Source of all values: a machine-learned model estimating the named method's output, not calculations or measurements. Some random noise has been added.

If you need the pairing energy (> 0 is attractive) for neutral pair from neutral constituents for a Fe interstitial defect complexed with a Co dopant on an Al site (Feᵢ–Co_Al) in AlN, ML-predicted HSE gives 1.83 eV.
We report the ML-predicted HSE binding energy Eb for neutral defects (isolated defects minus complex) for a Fᵢ-Agᵢ pair in Si as 0.82 eV.
For the Moᵢ–Auᵢ pair in baddeleyite (ZrO₂), the pair binding energy (positive means attraction) for neutral pair from neutral constituents expected from ML-predicted HSE is 2.5 eV.
In this work, the pair binding energy for neutral pair from neutral constituents (positive means attraction) for the F-Nb pair (F_Ge–Nb_i) in zinc blende SiGe (an ordered alloy) at the ML-predicted HSE level is 2.4 eV.
Our ML-predicted HSE estimate of the incremental binding energy (separate cluster and interstitial minus the combined complex, all neutral) for the defect in diamond-cubic Ge (Fd-3m) made by adding an extra Cl atom between lattice sites to the P3V cluster is 3.0 eV.
Entry for Ni at an interstitial site bound to a cluster of one As substituted next to a vacancy in diamond-cubic Ge (Fd3̄m): ML-predicted HSE interstitial binding energy (relative to the existing neutral cluster and a distant neutral interstitial, positive if bound) = 2.9 eV.
We report the ML-predicted HSE binding energy (positive if they attract) (between neutral defects) for a Sn-for-Ge substitution adjacent to a Zr-for-Ge substitution (Sn_{Ge}–Zr_{Ge}) in α-quartz GeO2 as about 0.1 eV.
The ML-predicted HSE prediction for the pair binding energy (isolated defects minus complex) for neutral pair from neutral constituents of a nickel-on-cerium substitution next to an aluminum-on-cerium substitution in fluorite CeO₂ is 0.70 eV.
